Calculated results with some random noise added

Calculations on V_O–Y_La in hexagonal lanthanum oxide (P-3m1) with approximate hybrid DFT (HSE06) yield a binding energy Eb for neutral defects (positive means attraction) of -0.15 eV.
With approximate hybrid DFT (HSE06), we obtain for C on O's site next to a vacancy of O in α-Al2O3 (R-3c) (remark: the host may rearrange around C_O–v_O(-2)) a (2−/−) charge transition level above the VBM of 5.12 eV.
Calculations on N_O–Mg_Hf in monoclinic hafnium oxide with approximate hybrid DFT (HSE06) yield a (3−/0) charge transition level above the VBM of 2.86 eV.
Calculations on the Cd–vacancy pair moving on the Mg sublattice in rock-salt magnesium oxide (Fm-3m) (2- charge state) with approximate DFT (r2SCAN) yield an E_mig for 3D diffusion of 1.78 eV.
Calculations on O_i–Hf_Y in cubic yttrium oxide (Ia-3) with approximate hybrid DFT (HSE06) yield a binding energy Eb for Hf_Y• + O_i• ⇌ (Hf_Y–O_i)•• (positive means attraction) of -0.37 eV.
Calculations on the Mg–vacancy pair moving on the Ag sublattice in fcc silver (Fm-3m) with approximate DFT (r2SCAN) yield an E_mig for 3D diffusion of 0.37 eV.
Calculations on Mg on Ti's site next to Nb on Ti's site in tetragonal SrTiO3 (I4/mcm) with approximate hybrid DFT (HSE06) (remark: sensitive to the host's soft mode; the perfect host can distort, which the reference lacks; the host may rearrange around Mg_Ti–Nb_Ti(+1); the host may rearrange around Mg_Ti(0)) yield a binding energy Eb for Mg_Ti× + Nb_Ti• ⇌ (Mg_Ti–Nb_Ti)• (positive means attraction) of -0.26 eV.
With approximate hybrid DFT (HSE06), we obtain for O on S's site next to Se on S's site in 2H-MoS2 (P63/mmc) a binding energy Eb for neutral defects (positive means attraction) of 0.66 eV.
With approximate hybrid DFT (HSE06), we obtain for N_O–Ge_In in cubic indium oxide a (0/3+) charge transition level above the VBM of 1.59 eV.
Calculations on Sc_Si–B_C in 4H-silicon carbide with approximate hybrid DFT (HSE06) (remark: B_C–Sc_Si can rearrange into a lower defect) yield a binding energy Eb for neutral defects (positive means attraction) of 1.91 eV.
With approximate hybrid DFT (HSE06), we obtain for C on B's site next to interstitial H in BN (F-43m) a binding energy Eb for C_B′ + H_i′ ⇌ (C_B–H_i)′′ (positive means attraction) of 2.32 eV.
With approximate hybrid DFT (HSE06), we obtain for H_i–O_S in 2H-tungsten disulfide (P63/mmc) (remark: at or just beyond a band edge in HSE06) a (−/0) charge transition level above the VBM of 1.25 eV.
Calculations on C_Si–B_Si in alpha-quartz silica (P3221) with approximate hybrid DFT (HSE06) (remark: the host may rearrange around B_Si–C_Si(+1)) yield a (0/+) charge transition level above the VBM of 0.93 eV.
Calculations on P_Ge–Al_Ge in alpha-quartz germanium dioxide (P3121) with approximate hybrid DFT (HSE06) yield a binding energy Eb for Al_Ge′ + P_Ge• ⇌ (Al_Ge–P_Ge)× (positive means attraction) of 0.9 eV.
With approximate DFT (r2SCAN), we obtain for Cl_i migration in zinc-blende gallium antimonide (F-43m) (1- charge state) an E_mig for 3D diffusion of 1.05 eV.
Calculations on Zr_Sc–Al_Sc in cubic scandium oxide (Ia-3) with approximate hybrid DFT (HSE06) yield a (0/+) charge transition level above the VBM of 5.05 eV.
With approximate hybrid DFT (HSE06), we obtain for Si_Hf–Sc_Hf in HZO (HfZrO4) (Pc) (an ordered alloy) (remark: some electrons of Sc_Hf–Si_Hf(-2) may be the host's own; some electrons of Sc_Hf–Si_Hf(-3) may be the host's own) a (3−/2−) charge transition level above the VBM of 5.39 eV.
Calculations on Ge_C–Be_C in carbon (C) (Fd-3m) with approximate hybrid DFT (HSE06) yield a binding energy Eb for Be_C× + Ge_C× ⇌ (Be_C–Ge_C)× (positive means attraction) of 3.56 eV.
With approximate hybrid DFT (HSE06), we obtain for Sc_Al–Li_Al in wurtzite aluminum nitride a (−/0) charge transition level below the CBM of 5.12 eV.
Calculations on a vacancy of Te next to interstitial H in ZnTe (F-43m) with approximate hybrid DFT (HSE06) (remark: the host may rearrange around v_Te–H_i(-1); v_Te–H_i can rearrange into a lower defect; v_Te can rearrange into a lower defect) yield a binding energy Eb for V_Te× + H_i′ ⇌ (V_Te–H_i)′ (positive means attraction) of 1.33 eV.
Calculations on V_Zn–Sn_In in IGZO (InGaZnO4) (P2/m) (an ordered alloy) with approximate hybrid DFT (HSE06) (remark: Sn_In–v_Zn can rearrange into a lower defect; the host may rearrange around v_Zn(0)) yield a binding energy Eb for neutral defects (positive means attraction) of 2.74 eV.
With approximate hybrid DFT (HSE06), we obtain for F_O–F_O in rhombohedral lanthanum aluminate a binding energy Eb for EF = Ev + Eg/2 (positive means attraction) of -0.15 eV.
With approximate hybrid DFT (HSE06), we obtain for Cl migration by the vacancy mechanism in ZnSe (F-43m) (zinc-blende, on Se's site, paired with a vacancy of Se, charge +3) (remark: The guest and the vacancy have formal charges of one sign, so they may repel, and be kept together only by the definition) an E_mig for 3D diffusion of 1.23 eV.
With approximate hybrid DFT (HSE06), we obtain for P_Te–Ag_Cd in zinc-blende cadmium telluride (F-43m) (remark: the host may rearrange around P_Te(+1)) a binding energy Eb for p-type limit, EF = Ev (positive means attraction) of 0.88 eV.